Formula, Space group, Case, Theory, Result
Cs5AgSb2, #166, -, ML-r2SCAN+rVV10 shifted to the HSE06 gap, efficiency of an ideal solar cell 0.5 μm thick by direct absorption 18.9 %
PbSn, #71, -, ML-r2SCAN, interband ε2 (3 eV) 8.4
Y4InGeTe2, #10, -, ML-r2SCAN+rVV10, interband ε2 (3 eV) 8.7
La2Ni2Al2C, #12, -, ML-r2SCAN, elastic constant (C66) 30.3 GPa
La2Ir4AgP3, P-4m2, -, ML-r2SCAN, width of hyperbolic range 0.000 eV
As2Te3, #12, at 300 K, ML-r2SCAN+rVV10, lattice thermal conductivity (c) 0.94 W/(m K)
SrAgSb, Pnma, -, ML-r2SCAN shifted to the HSE06 gap, refractive index at long wavelengths 3.57
CrSc(BO3)2, #2, -, ML-r2SCAN+U shifted to the HSE06 gap, efficiency of an ideal solar cell 0.5 μm thick by direct absorption 0.1 %
Cu2MgGeSe4, #121, at 300 K, ML-r2SCAN, heat capacity weighted anharmonic linewidth percent of frequency 2.58
Co3Te2S2, #166, -, ML-r2SCAN, spin polarisation of current 63 %
FrRbReBr6, Fm-3m, -, ML-HSE06, estimated least direct gap 2.84 eV
NbOsSb, #216, -, ML-r2SCAN, estimated least direct gap 1.70 eV
Y3Ti3Ge2N4, C2/m, -, ML-r2SCAN, volume 14.5 Å³/atom
C14H32N2O8As2, P-1, -, ML-r2SCAN+rVV10, estimated gap slope with log volume -0.43 eV
AlBr3, #14, -, ML-r2SCAN+rVV10 shifted to the HSE06 gap, refractive index at 589 nm 1.83
SrAuAl2, #63, -, ML-r2SCAN, elastic constant (C66) 29.2 GPa